Surrogate-model predictions

When Ca on Si's site next to Ge on Si's site in α-quartz SiO2 (P3221) is calculated with ML-predicted HSE, the complex binding energy (Ca_Si^2- + Ge_Si^0 -> (Ca_Si–Ge_Si)^2-, > 0 is attractive) is 0.04 eV. We ran ML-estimated HSE on Se on Si's site next to interstitial Co in diamond cubic Si (Fd-3m) and found that its complex binding energy (Se_Si^0 + Co_i^0 -> (Se_Si–Co_i)^0, > 0 is attractive) is 0.63 eV. When the Ca_Al–O_i pair in corundum (Al2O3) is calculated with ML-HSE (remark: shallow levels aren't counted), the (0/-) defect level above the top of the valence band is 1.89 eV. We ran ML-HSE on the Be_In–Zn_In pair in bixbyite In2O3 (Ia-3, no. 206) (remark: shallow levels aren't counted) and found that its (+/0) defect level above the top of the valence band is 0.89 eV.